Estimates, from a fitted model

# ML-estimated fundamental gap [eV]; ML-estimated energy of formation [eV/atom]; ML-estimated ε_0; ML-estimated thermal conductivity [W/mK]; ML-estimated bulk modulus [gigapascals]
Si0.19B0.81: 1.86, 0.00, 10.8, 45.2, 160
Sm0.1La1.9Ga0.33SbS5: 1.83, -1.7, 24.2, 0.85, 53
BaSe11Ta2V2: 0.38, -0.9, 17.7, 0.77, 36
Br2CuO6: 2.82, -0.17, 6.7, 2.11, 23
BrNaS2: 2.40, -0.74, 6.9, 1.21, 14
Lu0.8Ga1.2S3: 2.83, -1.5, 11.3, 2.08, 58
C2/c O14V5Y: 2.39, -2.6, 14.2, 2.26, 63
ClGdSe4Sm2: 1.62, -2.2, 20.4, 0.93, 65
C9H3BCl4F2N1.96Ag0.04: 2.64, -0.29, 3.64, 2.12, 10
CsEuO8S2: 2.91, -2.3, 7.8, 2.67, 39
O11W4: 2.52, -2.2, 68, 19.6, 150
As2BaCa: 0.67, -1.2, 14.1, 1.48, 42
BeCd3Li4P4: 1.72, -0.56, 15.1, 3.51, 60
BaS11Ta2V2: 0.66, -1.1, 20.2, 1.05, 36
As7DyY2Zn6: 0.58, -0.77, 21.4, 1.98, 67
Zn0.3Mn2.7O4: 2.26, -2.0, 12.8, 4.22, 180